Machine-learning estimates, not calculations

[ML-estimated r²SCAN+rVV10] Nb3Ge(111) [Pm-3n]/MgS(100) [Fm-3m] interface (remark: this method failed a lab check: work of separation): work of separation (WoS) = 1.45 J/m2
[ML-estimated r²SCAN+rVV10] PbSb2O6(11-20) [P-31m]/TiO2(101) [P4_2/mnm] interface: work of separation (WoS) = 1.19 J/m2